Surrogate-model predictions

estimated HSE06 gives In on Hf's site next to K on Hf's site in monoclinic HfO2 (P21/c) an E_bind (> 0 is attractive) for In_Hf¹⁻ + K_Hf⁰ ⇌ (In_Hf–K_Hf)¹⁻ of 0.76 eV.

ML-HSE06 predicts that a defect pair of a Cl-for-Si substitution and a Mg-for-Si substitution in 4H-SiC has an E_bind (> 0 is attractive) for Cl_Si⁰ + Mg_Si²⁻ ⇌ (Cl_Si–Mg_Si)²⁻ of 0.84 eV.